# A fitted model's guesses (not calculations)

Compound	Theory	Remark	Electron barrier height [eV]
InGaP₂ covered by a-Nd₀.₇Ti₀.₃O₁.₆₅	ML-r2SCAN with hybrid band edges	a learned potential made the glass; this method failed a lab check; 4f levels left out	1.70
Ge covered by a-Sc₂Ti₂O₇	ML-r2SCAN with hybrid band edges	a learned potential made the glass; this method failed a lab check	1.63
GaN covered by a-Hf₀.₈Y₀.₂O₁.₉	ML-r2SCAN with hybrid band edges	a learned potential made the glass; this method failed a lab check	1.81
Ge covered by a-B₀.₇Ga₀.₃O₁.₅	ML-r2SCAN with hybrid band edges	a learned potential made the glass; this method failed a lab check	3.07
amorphous Nb1O1.52N0.65 on monolayer MoTe2	ML-r2SCAN with hybrid band edges	a learned potential made the glass; this method failed a lab check	-0.42
amorphous CaTiO3 on monolayer WSe2	ML-r2SCAN with hybrid band edges	a learned potential made the glass; this method failed a lab check	1.78
GaN covered by a-Si₀.₉B₀.₁O₁.₁₉N₀.₅₁	ML-r2SCAN with hybrid band edges	a learned potential made the glass; this method failed a lab check	3.55
amorphous AlNdO3 on GaN	ML-r2SCAN with hybrid band edges	a learned potential made the glass; this method failed a lab check; 4f levels left out	1.94
4H-SiC covered by a-Ba₀.₈Hf₀.₂O₁.₂	ML-r2SCAN with hybrid band edges	a learned potential made the glass; this method failed a lab check	-0.20
Si covered by a-Mg₀.₇Zr₀.₃O₁.₃	ML-r2SCAN with hybrid band edges	a learned potential made the glass; this method failed a lab check	1.61
3C-SiC covered by a-Al₀.₆Si₀.₄O₀.₃₈N₀.₈₈	ML-r2SCAN with hybrid band edges	a learned potential made the glass; this method failed a lab check	2.32
4H-SiC covered by a-Ho₀.₉Si₀.₁O₁.₅₅	ML-r2SCAN with hybrid band edges	a learned potential made the glass; this method failed a lab check; 4f levels left out	0.27
4H-SiC covered by a-Sc₀.₈In₀.₂O₀.₉₁N₀.₃₉	ML-r2SCAN with hybrid band edges	a learned potential made the glass; this method failed a lab check	-0.53
amorphous Ca0.5La0.5O1.07N0.12 on GaN	ML-r2SCAN with hybrid band edges	a learned potential made the glass; this method failed a lab check	0.90
single-layer MoSe₂ covered by a-Al₀.₅Ti₀.₅O₁.₅N₀.₁₇	ML-r2SCAN with hybrid band edges	a learned potential made the glass; this method failed a lab check	0.52
InAlAs₂ covered by a-Si₀.₉Al₀.₁O₁.₉₅	ML-r2SCAN with hybrid band edges	a learned potential made the glass; this method failed a lab check	3.42